1. BiAlxSc1−xO3 (x = 0.25)/NaNbO3 heterojunction on NaNbO3(001): an ML model of a dielectric-dependent hybrid + spin-orbit coupling (remark: this method failed a lab check) conduction-band edge of NaNbO₃ above that of BiAl₀.₂₅Sc₀.₇₅O₃ -0.87 eV
2. LaScO₃/SrSnₓTi₁₋ₓO₃ (x = 0.5) on a (001) BaSnO₃ substrate: an ML model of a dielectric-dependent hybrid + spin-orbit coupling (remark: this method failed a lab check) conduction-band edge of SrSn₀.₅Ti₀.₅O₃ above that of LaScO₃ -1.35 eV
3. CaZr0.75Ti0.25O3/KNbO3 on PbSnO3(001): an ML model of a dielectric-dependent hybrid + spin-orbit coupling (remark: this method failed a lab check) conduction-band edge of KNbO₃ above that of CaZr₀.₇₅Ti₀.₂₅O₃ -1.54 eV
4. β-(ScₓGa₁₋ₓ)₂O₃ (x = 0.375)/β-AlGaO₃ on a (001) β-Al₁.₅Ga₀.₅O₃ substrate: an ML model of a dielectric-dependent hybrid + spin-orbit coupling (remark: this method failed a lab check) conduction-band edge of β-AlGaO₃ above that of β-Sc₀.₇₅Ga₁.₂₅O₃ 0.28 eV
5. YScₓIn₁₋ₓO₃ (x = 0.25)/SrₓPb₁₋ₓHfO₃ (x = 0.5) on a (001) K₀.₅Ag₀.₅Ta₀.₅Nb₀.₅O₃ substrate: an ML model of a dielectric-dependent hybrid + spin-orbit coupling (remark: this method failed a lab check) conduction-band edge of Sr₀.₅Pb₀.₅HfO₃ above that of YSc₀.₂₅In₀.₇₅O₃ -0.97 eV
6. AgNbO₃/YLuO₃ on a (001) Ba₀.₅Ca₀.₅TiO₃ substrate: an ML model of a dielectric-dependent hybrid + spin-orbit coupling (remark: this method failed a lab check) conduction-band edge of YLuO₃ above that of AgNbO₃ 3.89 eV
7. PbSnₓTi₁₋ₓO₃ (x = 0.25)/SrZrₓSn₁₋ₓO₃ (x = 0.25) on a (001) AgNbO₃ substrate: an ML model of a dielectric-dependent hybrid + spin-orbit coupling (remark: this method failed a lab check) conduction-band edge of SrZr₀.₂₅Sn₀.₇₅O₃ above that of PbSn₀.₂₅Ti₀.₇₅O₃ 1.57 eV
8. β-Al0.75Ga1.25O3/β-AlGaO3 on β-Al1.5Ga0.5O3(010): an ML model of a dielectric-dependent hybrid + spin-orbit coupling (remark: this method failed a lab check) conduction-band edge of β-AlGaO₃ above that of β-Al₀.₇₅Ga₁.₂₅O₃ 0.33 eV
9. KₓAg₁₋ₓTaO₃ (x = 0.5)/YInₓSc₁₋ₓO₃ (x = 0.5) on a (001) NdScO₃ substrate: an ML model of a dielectric-dependent hybrid + spin-orbit coupling (remark: this method failed a lab check) conduction-band edge of YIn₀.₅Sc₀.₅O₃ above that of K₀.₅Ag₀.₅TaO₃ 2.53 eV
10. β-AlGaO₃/β-(AlₓGa₁₋ₓ)₂O₃ (x = 0.75) on a (001) β-Ga₂O₃ substrate: an ML model of a dielectric-dependent hybrid + spin-orbit coupling (remark: this method failed a lab check) conduction-band edge of β-Al₁.₅Ga₀.₅O₃ above that of β-AlGaO₃ 0.37 eV
11. SrSnO₃/BaₓSr₁₋ₓHfO₃ (x = 0.5) on a (001) K₀.₅Ag₀.₅Ta₀.₇₅Sb₀.₂₅O₃ substrate: an ML model of a dielectric-dependent hybrid + spin-orbit coupling (remark: this method failed a lab check) conduction-band edge of Ba₀.₅Sr₀.₅HfO₃ above that of SrSnO₃ 1.74 eV
12. YInO₃/BaZrₓTi₁₋ₓO₃ (x = 0.5) on a (001) NaTa₀.₂₅Nb₀.₇₅O₃ substrate: an ML model of a dielectric-dependent hybrid + spin-orbit coupling (remark: this method failed a lab check) conduction-band edge of BaZr₀.₅Ti₀.₅O₃ above that of YInO₃ -1.12 eV